Neural-network predictions for materials that may not exist (not simulated directly):

ML-HSE06 + SOC run on In₀.₅Ga₀.₅As₀.₁₂₅Sb₀.₈₇₅–Al₀.₁₈₇₅Ga₀.₈₁₂₅Sb heterointerface on AlAs₀.₂₅Sb₀.₇₅(110) (remark: this method failed a lab check) finished: valence-band offset (In₀.₅Ga₀.₅As₀.₁₂₅Sb₀.₈₇₅ minus Al₀.₁₈₇₅Ga₀.₈₁₂₅Sb) = 0.18 eV
ML-HSE06 + SOC run on In₀.₁₈₇₅Al₀.₈₁₂₅As–In₀.₃₇₅Al₀.₅Ga₀.₁₂₅As heterointerface on AlAs₀.₂₅Sb₀.₇₅(001) (remark: this method failed a lab check) finished: valence-band offset (In₀.₁₈₇₅Al₀.₈₁₂₅As minus In₀.₃₇₅Al₀.₅Ga₀.₁₂₅As) = -0.11 eV
ML-HSE06 + SOC run on Al₀.₅₆₂₅Ga₀.₄₃₇₅Sb–In₀.₃₇₅Al₀.₆₂₅As₀.₂₅Sb₀.₇₅ heterointerface on InAs(110) (remark: this method failed a lab check) finished: valence-band offset (Al₀.₅₆₂₅Ga₀.₄₃₇₅Sb minus In₀.₃₇₅Al₀.₆₂₅As₀.₂₅Sb₀.₇₅) = 0.10 eV
ML-HSE06 + SOC run on Al₀.₁₈₇₅Ga₀.₈₁₂₅As₀.₁₈₇₅P₀.₈₁₂₅–In₀.₁₈₇₅Al₀.₁₈₇₅Ga₀.₆₂₅P heterointerface on GaAs(001) (remark: this method failed a lab check) finished: valence-band offset (Al₀.₁₈₇₅Ga₀.₈₁₂₅As₀.₁₈₇₅P₀.₈₁₂₅ minus In₀.₁₈₇₅Al₀.₁₈₇₅Ga₀.₆₂₅P) = 0.14 eV
ML-HSE06 + SOC run on GaP₀.₉₃₇₅Sb₀.₀₆₂₅–GaP heterointerface on GaAs(001) (remark: this method failed a lab check) finished: valence-band offset (GaP₀.₉₃₇₅Sb₀.₀₆₂₅ minus GaP) = 0.13 eV
ML-HSE06 + SOC run on In₀.₁₈₇₅Ga₀.₈₁₂₅As–In₀.₁₈₇₅Al₀.₈₁₂₅P heterointerface on GaAs(110) (remark: this method failed a lab check) finished: valence-band offset (In₀.₁₈₇₅Ga₀.₈₁₂₅As minus In₀.₁₈₇₅Al₀.₈₁₂₅P) = 0.96 eV
ML-HSE06 + SOC run on In₀.₀₆₂₅Al₀.₉₃₇₅As–GaAs₀.₁₈₇₅P₀.₈₁₂₅ heterointerface on GaSb(001) (remark: this method failed a lab check) finished: valence-band offset (In₀.₀₆₂₅Al₀.₉₃₇₅As minus GaAs₀.₁₈₇₅P₀.₈₁₂₅) = -0.37 eV
ML-HSE06 + SOC run on In₀.₁₈₇₅Ga₀.₈₁₂₅As₀.₆₈₇₅Sb₀.₃₁₂₅–Hg₀.₁₂₅Zn₀.₈₇₅Se₀.₃₁₂₅Te₀.₆₈₇₅ heterointerface on GaAs(110) (remark: this method failed a lab check) finished: valence-band offset (In₀.₁₈₇₅Ga₀.₈₁₂₅As₀.₆₈₇₅Sb₀.₃₁₂₅ minus Hg₀.₁₂₅Zn₀.₈₇₅Se₀.₃₁₂₅Te₀.₆₈₇₅) = 0.39 eV
ML-HSE06 + SOC run on Ge₀.₉₀₆₂₅Sn₀.₀₉₃₇₅–GaAs heterointerface on GaAs(001) (remark: this method failed a lab check) finished: valence-band offset (Ge₀.₉₀₆₂₅Sn₀.₀₉₃₇₅ minus GaAs) = 0.78 eV
ML-HSE06 + SOC run on In₀.₅Ga₀.₅As–Al₀.₈₁₂₅Ga₀.₁₈₇₅P₀.₈₇₅Sb₀.₁₂₅ heterointerface on GaAs(001) (remark: this method failed a lab check) finished: valence-band offset (In₀.₅Ga₀.₅As minus Al₀.₈₁₂₅Ga₀.₁₈₇₅P₀.₈₇₅Sb₀.₁₂₅) = 0.64 eV
ML-HSE06 + SOC run on Si₀.₂₅Ge₀.₇₅–Si₀.₉₀₆₂₅Ge₀.₀₉₃₇₅ heterointerface on Si₀.₂₅Ge₀.₇₅(001) (remark: this method failed a lab check) finished: valence-band offset (Si₀.₂₅Ge₀.₇₅ minus Si₀.₉₀₆₂₅Ge₀.₀₉₃₇₅) = 0.35 eV
ML-HSE06 + SOC run on GaP–AlAs heterointerface on GaP(001) (remark: this method failed a lab check) finished: valence-band offset (GaP minus AlAs) = -0.11 eV
ML-HSE06 + SOC run on Zn₀.₅Cd₀.₅Se–In₀.₅₆₂₅Al₀.₀₆₂₅Ga₀.₃₇₅As heterointerface on InP(001) (remark: this method failed a lab check) finished: valence-band offset (Zn₀.₅Cd₀.₅Se minus In₀.₅₆₂₅Al₀.₀₆₂₅Ga₀.₃₇₅As) = -0.82 eV
ML-HSE06 + SOC run on AlSb–InP₀.₅Sb₀.₅ heterointerface on InP(001) (remark: this method failed a lab check) finished: valence-band offset (AlSb minus InP₀.₅Sb₀.₅) = -0.05 eV
ML-HSE06 + SOC run on Si₀.₀₆₂₅Ge₀.₉₃₇₅–Al₀.₆₈₇₅Ga₀.₃₁₂₅As₀.₅P₀.₅ heterointerface on Ge(001) (remark: this method failed a lab check) finished: valence-band offset (Si₀.₀₆₂₅Ge₀.₉₃₇₅ minus Al₀.₆₈₇₅Ga₀.₃₁₂₅As₀.₅P₀.₅) = 1.11 eV
ML-HSE06 + SOC run on In₀.₃₇₅Ga₀.₆₂₅As–Al₀.₂₅Ga₀.₇₅As₀.₉₃₇₅Sb₀.₀₆₂₅ heterointerface on GaSb(110) (remark: this method failed a lab check) finished: valence-band offset (In₀.₃₇₅Ga₀.₆₂₅As minus Al₀.₂₅Ga₀.₇₅As₀.₉₃₇₅Sb₀.₀₆₂₅) = -0.03 eV
ML-HSE06 + SOC run on In₀.₇₅Ga₀.₂₅As₀.₃₇₅P₀.₆₂₅–Al₀.₁₂₅Ga₀.₈₇₅As₀.₁₂₅P₀.₈₇₅ heterointerface on GaAs(001) (remark: this method failed a lab check) finished: valence-band offset (In₀.₇₅Ga₀.₂₅As₀.₃₇₅P₀.₆₂₅ minus Al₀.₁₂₅Ga₀.₈₇₅As₀.₁₂₅P₀.₈₇₅) = 0.21 eV
ML-HSE06 + SOC run on Al₀.₇₅Ga₀.₂₅Sb–AlAs₀.₃₁₂₅P₀.₁₈₇₅Sb₀.₅ heterointerface on In₀.₆₂₅Ga₀.₃₇₅Sb(001) (remark: this method failed a lab check) finished: valence-band offset (Al₀.₇₅Ga₀.₂₅Sb minus AlAs₀.₃₁₂₅P₀.₁₈₇₅Sb₀.₅) = 0.12 eV
ML-HSE06 + SOC run on ZnTe/In0.125Al0.75Ga0.125As0.0625P0.0625Sb0.875 on Hg0.25Mg0.75Se(001) (remark: this method failed a lab check) finished: valence-band offset (ZnTe minus In₀.₁₂₅Al₀.₇₅Ga₀.₁₂₅As₀.₀₆₂₅P₀.₀₆₂₅Sb₀.₈₇₅) = -0.45 eV
ML-HSE06 + SOC run on GaAs0.4375P0.5625/AlAs on In0.875Al0.125As(110) (remark: this method failed a lab check) finished: valence-band offset (GaAs₀.₄₃₇₅P₀.₅₆₂₅ minus AlAs) = 0.42 eV
ML-HSE06 + SOC run on GaN/Mg0.25Cd0.125Zn0.625O on ZnO(10−10) (remark: this method failed a lab check) finished: valence-band offset (GaN minus Mg₀.₂₅Cd₀.₁₂₅Zn₀.₆₂₅O) = 0.20 eV
ML-HSE06 + SOC run on GaAs0.4375Sb0.5625/In0.375Al0.625As on GaAs(001) (remark: this method failed a lab check) finished: valence-band offset (GaAs₀.₄₃₇₅Sb₀.₅₆₂₅ minus In₀.₃₇₅Al₀.₆₂₅As) = 0.93 eV
ML-HSE06 + SOC run on In₀.₁₂₅Ga₀.₈₇₅P₀.₇₅Sb₀.₂₅–Al₀.₈₇₅Ga₀.₁₂₅As₀.₀₆₂₅P₀.₉₃₇₅ heterointerface on GaAs(001) (remark: this method failed a lab check) finished: valence-band offset (In₀.₁₂₅Ga₀.₈₇₅P₀.₇₅Sb₀.₂₅ minus Al₀.₈₇₅Ga₀.₁₂₅As₀.₀₆₂₅P₀.₉₃₇₅) = 0.87 eV
ML-HSE06 + SOC run on In₀.₆₈₇₅Al₀.₃₁₂₅As₀.₂₅Sb₀.₇₅–In₀.₁₂₅Al₀.₇₅Ga₀.₁₂₅As₀.₈₁₂₅Sb₀.₁₈₇₅ heterointerface on In₀.₇₅Al₀.₂₅As(001) (remark: this method failed a lab check) finished: valence-band offset (In₀.₆₈₇₅Al₀.₃₁₂₅As₀.₂₅Sb₀.₇₅ minus In₀.₁₂₅Al₀.₇₅Ga₀.₁₂₅As₀.₈₁₂₅Sb₀.₁₈₇₅) = 0.72 eV